| Crystal | Method | Remark | Zero-frequency dielectric constant |
|---|---|---|---|
| amorphous Cu65Al20Ti15 oxide | ML-DFT-r2SCAN | a learned potential made the glass | 14.3 |